# A fitted model's guesses for known or invented materials

Q: What does ML-DFT (r2SCAN) give for Cr6 Ge6 Hf1 in R-3m, #166?
A: The G is 97 GPa.

Task: estimate the ML-DFT (r2SCAN) result for a (1 0 1)-oriented surface of Nb8 Ni1 Ru14 V1 Y7 in Immm, #71.
Answer: surface energy σ 2.10 J/m^2

Q: What does ML-DFT (r2SCAN) give for Ag1 Ge1 Pd4 in C2/m, #12?
A: The G is 35.2 GPa.

Q: What does ML-hybrid DFT (HSE06) give for Ag3 F18 Li1 Nb2 in P-1, #2?
A: The estimated bandgap energy is 2.37 eV.

Q: What does ML-r2SCAN+rVV10 give for amorphous La₂₃.₉Ti₁₁.₂Te₂.₂O₆₂.₇ (remark: a learned potential made the glass)?
A: The formation energy per atom is -3.52 eV atom⁻¹.

Q: What does ML-r2SCAN+rVV10 give for a RuSi (110)/Ni₂Si (001) stack, fit 3 (remark: this method failed a lab check)?
A: The W_sep is 3.94 J/m^2.

Q: What does ML-DFT (r2SCAN) give for Ag2 Al1 Ni2 S1 in Imm2, #44?
A: The bulk modulus K is 109 GPa.

Task: estimate the ML-r2SCAN+rVV10 result for In₂C₄As₂N₂H₁₆Se₇ in C2/c, #15.
Answer: effective mass of holes 4.4 m₀

Q: What does ML-DFT (r2SCAN) give for S2 Sr1 Tl2 in R-3m, #166 (remark: without LO-TO splitting)?
A: The ω_max(Γ) is 215 cm-1.

Q: What does ML-r2SCAN+rVV10 give for K1 S5 Sb1 Sr2 in Cmc2₁, #36?
A: The effective mass of holes is 1.62 m₀.

Task: estimate the ML-r2SCAN+rVV10 result for amorphous Al–Si–O–N (21.8 at.% Al, 15.8 at.% Si, 58.7 at.% O and 3.7 at.% N) (remark: a learned potential made the glass).
Answer: formation energy per atom -2.94 eV atom⁻¹

Task: estimate the ML-r2SCAN+U result for Ba4 Ca3 O28 Sr3 W3 in P2₁, #4.
Answer: effective mass of holes 15.0 m₀

Q: What does ML-DFT (r2SCAN) give for the (111) surface of ScAl in Pm-3m?
A: The electron work function is 3.85 eV.

Task: estimate the ML-r2SCAN+rVV10 with HSE06 band edges result for the Ta (110)/SnS (100) interface (remark: this method failed a lab check).
Answer: n-type Schottky barrier height 0.35 eV

Q: What does ML-r2SCAN+rVV10 with HSE06 band edges give for Ti₂CCl₂/monolayer α-In₂Se₃ (tetrahedral In down) (remark: this method failed a lab check)?
A: The n-type Schottky barrier height is 0.72 eV.

Task: estimate the ML-DFT (r2SCAN) result for P1 Sb1 Ti1 Zr1 in P-3m1, #164.
Answer: Drude plasma energy ħΩ_p 2.31 eV

Q: What does ML-r2SCAN on a learned potential's paths give for Ge vacancy (Va_Ge) diffusion in ordered V₅Si₁.₅Ge₁.₅ in C2/m, #12 (path: the easiest)?
A: The migration barrier is 1.27 eV.

Q: What does ML-r2SCAN+rVV10 give for NiSi₂ (111)/monolayer GaS?
A: The work per unit area to rigidly separate the interface is 0.30 J/m^2.

Task: estimate the ML-GW (G0W0 from r2SCAN) result for Au2 Cd1 Ni1 S3 Te1 in Cm, #8.
Answer: estimated bandgap energy 0.39 eV

Task: estimate the ML-DFT (PBEsol) result for Ce1 Cu2 Ge2 in I4/mmm, #139.
Answer: ρ(300 K) 25.1 uOhm cm

Task: estimate the ML-r2SCAN+D4 result for Mo1 Pt1 S4 in P2₁/c, #14.
Answer: bulk modulus K 44.1 GPa

Q: What does ML-r2SCAN with HSE06 band edges give for substitutional La on the Ca site in Ca2 O7 Ta2 in C2/m, #12 (remark: further charges may be stable)?
A: The (0/+1) donor level above the valence band is 5.18 eV.

Q: What does ML-r2SCAN+rVV10 with HSE06 band edges give for interstitial H in Bi2 Mg2 Sr1 in P-3m1, #164 (growth conditions most conducive to defect formation) (remark: further charges may be stable)?
A: The ΔH_f (E_F = E_VBM + E_g/2) is 1.27 eV.

Task: estimate the ML-hybrid DFT (HSE06) result for K3 O8 Ti2 Y1 in Amm2, #38.
Answer: estimated bandgap energy 3.85 eV